Output of a DFT surrogate for known or invented materials

As2TeS2 (Pnma) by ML-r2SCAN+rVV10 (remark: without LO-TO splitting) -> highest-frequency Γ mode without LO–TO splitting 356 cm-1